None of the values below was calculated or measured; each is a machine-learned estimate of what the named method would yield. Some random noise has been added.

Turning to Nb(110)/Zr-terminated CaZrO$_3$(010) with S at an areal density of 10.1 nm^-2 between film and substrate (remark: this method failed a lab check: a work of adhesion's change between two substrates), the ML-estimated r²SCAN+rVV10 relaxed adhesion energy (work per area to split the interface, minimized over which surface keeps the impurity) amounts to about 0.67 J m⁻².
According to ML-estimated r²SCAN+rVV10, the film-substrate work of separation (including relaxation, with the impurity remaining on the surface where it is more stable) for the Mo(110)/NbB(111) interface after the addition of 10.7 atoms/nm² of S (remark: this method has passed no lab check, and failed one on pairs that react) equals 1.8 J m⁻².
Within the ML-estimated r²SCAN+rVV10 approximation, the work of separation (relaxed separated slabs minus the joined interface, per unit area, with the impurity on its preferred side) for Ga(010) on WSi$_2$(101) with Cl at a coverage of 1.12 ML between them (remark: this method has passed no lab check, and failed one on pairs that react) takes the value about 0.65 J m⁻².
According to ML-estimated r²SCAN+rVV10, the relaxed interfacial work of separation for In(101) on NaF(001) with H at a coverage of 1/4 ML trapped beneath the film (remark: this method failed a lab check: a work of adhesion's change between two substrates) equals 0.38 J m⁻².
Property: interfacial work of separation (both surfaces relaxed, impurity retained by the one that binds it more strongly); system: Cu(001)/W$_5$Si$_3$(101) with 11.6 atoms of O per square nanometre between film and substrate (remark: this method has passed no lab check, and failed one on pairs that react); ML-estimated r²SCAN+rVV10 value: 1.3 J m⁻².
ML-estimated r²SCAN puts the relaxed work of separation (impurity left on the energetically preferred surface) for Sn(100) on ZnWO$_4$(010) with O at 12.0 atoms per nm² between them (remark: not checked against measurements) at 0.1 J m⁻².
As for the Cu$_3$Au(111)-on-IrO$_2$(101) interface carrying an amount of Cr equivalent to 0.62 ML (remark: this method has passed no lab check, and failed one on pairs that react), the work of separation with ML-estimated r²SCAN+rVV10 comes out at 3.1 J m⁻².
As for a film of Ni(111) on VN(110) with 11.8 atoms/nm² of O at the interface (remark: not checked against measurements), the relaxed film-substrate work of separation with ML-estimated r²SCAN comes out at about 0.6 J m⁻².
The ML-estimated r²SCAN number for the interfacial work of separation of an overlayer of Ir(111) on Al-terminated Ti$_3$AlC$_2$(0001) with 14.1 atoms/nm² of O at the buried interface (remark: not checked against measurements) is 3.3 J m⁻².
Based on ML-estimated r²SCAN, the interfacial work of separation (both surfaces relaxed, impurity retained by the one that binds it more strongly) for Cr(110) in contact with LaOBr(001) across an interface containing Cl at a dose of 9.7e14 cm^-2 (remark: not checked against measurements) is estimated at 0.04 J m⁻².
According to ML-estimated r²SCAN, the separation energy per unit area (after relaxation, impurity kept on the side that minimizes the energy) for Sn(100) in contact with AlF$_3$(01$\bar{1}$2) across an interface containing 11.4 Mg atoms per square nanometre (remark: not checked against measurements) equals about 0.66 J m⁻².
Estimated relaxed film-substrate work of separation for the interface between Ni(111) and RuO$_2$(110) containing Mn at an areal density of 11.5 nm^-2 (remark: this method has passed no lab check, and failed one on pairs that react) (ML-estimated r²SCAN+rVV10): 4.33 J m⁻².
ML-estimated r²SCAN+rVV10 puts the relaxed work of separation (impurity left on the energetically preferred surface) for an overlayer of Ni(111) on baddeleyite-structured ZrO$_2$(111) with 8.1 atoms/nm² of P at the buried interface (remark: this method failed a lab check: a work of adhesion's change between two substrates) at 0.4 J m⁻².
